Predictions of a model fitted to DFT for known or invented materials (not calculations).

formula, symmetry, system, method, remark, result
Pt3W, Pmmn, "Pt–W antisite pair, charge: 0", ML-DFT-r2SCAN, -, antisite pair formation energy (nearby sites) 1.40 eV
LuZnLa3S7, P63, "Vac_{Lu}, in the growth limit that most favours this defect", ML-r²SCAN with HSE06 band edges, further charges may be stable, formation energy (EF = Eg/2) 1.46 eV
Li3Y4MgAgSe9, P-3, -, ML-r²SCAN+rVV10, -, formation enthalpy -1.76 eV atom⁻¹
"Cmc21 Ag2GeS3(100) on F-43m CuI(100), fit 2", -, -, ML-r²SCAN+rVV10, this method failed a lab check, work of separation W_sep 0.36 J m⁻²